Neural-network predictions (not calculations):

ML-r2SCAN+U predicts that orthorhombic La2CoO4 (space group No. 64) (remark: without LO-TO splitting) has a highest-frequency Γ mode without LO–TO splitting of 671 cm-1.